Surrogate-model predictions (not calculations)

With ML-r2SCAN, we obtain for TlSbHf2(BO3)4 in R-3 a bulk modulus B of 84 GPa.

Calculations on Pr2MgScS4 in P2/m with ML-r2SCAN yield a bulk modulus B of 86 GPa.

With ML-r2SCAN+rVV10, we obtain for Zn4(Se2O4)(PO4)2·2H2O in P2_1/c a bulk modulus B of 57 GPa.

With ML-r2SCAN+rVV10, we obtain for C22H40N4 in P-1 a bulk modulus B of 11 GPa.

Calculations on Ti8Rh in I4/mmm with ML-r2SCAN yield a bulk modulus B of 122 GPa.

With ML-r2SCAN, we obtain for Sc4CoNi7Ge2Ru6 in P4/nmm a bulk modulus B of 191 GPa.

With ML-r2SCAN+rVV10, we obtain for TlIn2F7 in Immm a bulk modulus B of 71 GPa.

With ML-r2SCAN, we obtain for Ca15IrO16 in Cmcm a bulk modulus B of 118 GPa.

Calculations on Cu2Si2Te3S in Pmc2_1 with ML-r2SCAN+rVV10 yield a bulk modulus B of 58 GPa.

Calculations on NdLuGa2Pt2 in P-3m1 with ML-r2SCAN yield a bulk modulus B of 110 GPa.

Calculations on TlV7Mo4O20 in I4 with ML-r2SCAN+U yield a bulk modulus B of 147 GPa.

Calculations on Ca2Bi4IrRh3 in P-3m1 with ML-r2SCAN yield a bulk modulus B of 91 GPa.

Calculations on AgHgS in C2/m with ML-r2SCAN+rVV10 yield a bulk modulus B of 32 GPa.

Calculations on ScPd3Mg2 in P-3m1 with ML-r2SCAN yield a bulk modulus B of 109 GPa.

Calculations on Rb4Pu3HfS8 in R-3m with ML-r2SCAN+rVV10 yield a bulk modulus B of 48 GPa.

With ML-r2SCAN, we obtain for Al5Zn2 in Ibam a bulk modulus B of 84 GPa.